Surrogate-model predictions

According to ML-estimated r²SCAN, migration of the ruthenium interstitial in orthorhombic Si2N2O (Cmc21) (doubly positive) has a migration barrier of 0.81 eV. At the ML-predicted r²SCAN level, migration of the aluminum interstitial in bixbyite In2O3 (Ia-3) (singly positive) shows a migration barrier of 1.55 eV. At the ML-estimated r²SCAN level, migration of the aluminum interstitial in ordered ferroelectric HfZrO4 (Pc) (singly positive) shows a migration barrier of 1.97 eV. According to surrogate r²SCAN, Mo migration by the vacancy mechanism in SiC (F-43m) (3C, on Si's site, paired with a vacancy of Si, charge -2) has a migration barrier of 4.19 eV. At the ML-r²SCAN level, vacancy-mediated lithium diffusion on the aluminum sublattice in corundum Al2O3 (R-3c) (net charge -5) shows a migration barrier of 2.2 eV. According to ML-predicted r²SCAN, Ag migration by the interstitial mechanism in HfO2 (P21/c) (monoclinic, charge 0) has a migration barrier of 2.05 eV. At the ML-r²SCAN level, migration of the bromine interstitial in fluorite-type CaF2 (Fm-3m) (singly negative) shows a migration barrier of 0.88 eV. At the ML-predicted HSE level, migration of the sulfur interstitial in cuprite Cu2O (Pn-3m) (doubly positive) shows a migration barrier of 0.85 eV. At the ML-estimated HSE level, migration of the arsenic interstitial in diamond-cubic C (Fd-3m) (singly negative) shows a migration barrier of 5 eV. According to ML-predicted HSE, migration of the cobalt interstitial in rhombohedral LiTaO3 (R3c) (singly positive) has a migration barrier of 1.36 eV. At the estimated HSE level, migration of the cobalt interstitial in ordered crystalline InGaZnO4 (P2/m) (triply positive) shows a migration barrier of 1.15 eV. At the ML-estimated r²SCAN level, migration of the platinum interstitial in zircon-type ZrSiO4 (I41/amd) (net charge 0) shows a migration barrier of 0.59 eV.